Learned estimates of DFT results for known or invented materials (not simulated directly):

barium titanium tin oxide Ba6TiSn2O12 [Pbam, orthorhombic], Ba–Sn antisite pair, charge: 0 by ML-r²SCAN -> energy cost of swapping two nearby atoms 4.14 eV
PrOF [P4/nmm, tetragonal], (1 1 1) face, from the bulk band edges by ML-HSE (remark: 4f levels left out) -> ionization potential (IP) 6.69 eV
Li-In-Sn compound Li5InSn [R3m, rhombohedral], (11-20) face by an ML model of the study of adsorption in HSE06 (starting from r2SCAN's structures) -> hybrid-DFT (HSE06) adsorption energy for *H -0.40 eV
Ba3Nb2O8 (0001)/GaP (111)B, lattice match 2 by ML-r2SCAN+rVV10 (remark: this method failed a lab check) -> interface separation energy 1.02 J m⁻²
amorphous 61.2Y2O3-27.6ZrO2-11.2Nb2O5 (mol%) by ML-r2SCAN+rVV10 (remark: a learned potential made the glass) -> tensile modulus 117 GPa
Pnnm NiSb2(110) on Pmc21 ScAlN2(010) [wurtzite (10-10)] by ML-r2SCAN+rVV10 (remark: this method failed a lab check) -> interface separation energy 1.54 J m⁻²
Al4C2SeS [I-4, tetragonal], interstitial H (H(i)), in the growth that favours it most by ML-r2SCAN with HSE06 band edges (remark: further charges may be stable) -> E_form (E_F at midgap) 0.85 eV
AlAsO4 [Cmmm, orthorhombic], (0 0 1) face, from the bulk band edges by ML-HSE -> ionization potential (IP) 8.25 eV
Hf3Ge2 (100)/Sb2S3 (100) by ML-r2SCAN+rVV10 (remark: this method failed a lab check) -> interface separation energy 2.74 J m⁻²
La(H2PO2)3·H2O [P-1, triclinic] by ML-r²SCAN -> modulus of elasticity in shear 10.7 GPa
fluorite-type RaF2, Zr-on-Ra substitution (Zr(Ra)), in the growth that favours it most by ML-r2SCAN with HSE06 band edges (remark: further charges may be stable) -> E_form (E_F at midgap) -1.93 eV
a-Y0.41Zr0.31La0.17Mg0.11O0.851N0.5 by ML-r2SCAN+rVV10 (remark: a learned potential made the glass) -> formation energy per atom -2.85 eV per atom
Rh-Pt-Al compound RhPtAl2 [Fm-3m, cubic] by ML-r²SCAN -> electrical resistivity at 300 K 13.3 μΩ-cm
CaHf3Co2TcGe2 [Fm-3m, cubic] by ML-r²SCAN -> modulus of elasticity in shear 66 GPa
Ti-V-Ni-Fe compound TiVNiFe [F-43m, cubic] by ML-r²SCAN -> bare plasma frequency ω_pl 3.96 eV
a-Ge75Si10As15 by ML-r2SCAN with HSE06's shift (remark: a learned potential made the glass; this method failed a lab check) -> predicted band gap energy by the Tauc method 0.60 eV
lithium calcium fluoride Li2CaF5 [C2/c, monoclinic] by ML-r2SCAN+U and HSE06 -> ε_s 8.8
Ir2SnBi [P-6m2] by ML-r²SCAN -> electrical resistivity at 300 K 12.9 μΩ-cm
Y2MgAl4TiO12 [Pm, monoclinic] by ML-HSE -> predicted energy gap 4.85 eV
TiGe15Bi8As8 [C2] by ML-HSE -> predicted energy gap 0.25 eV
PtW2O6 [Pbcn], (310) surface by ML-r²SCAN -> ionization potential (IP) 5.96 eV
C4H14Al2N2O10P2 [P21/c, monoclinic] by ML-r2SCAN+rVV10 -> electron effective mass m* 0.78 m0
BaGeIrO6 [P312] by ML-HSE -> electronic contribution to the dielectric constant 4.73
Sn (100) on Na2O (111) (antifluorite structure) by ML-r2SCAN+rVV10 (remark: this method failed a lab check) -> work of interfacial separation per unit area 0.45 J m⁻²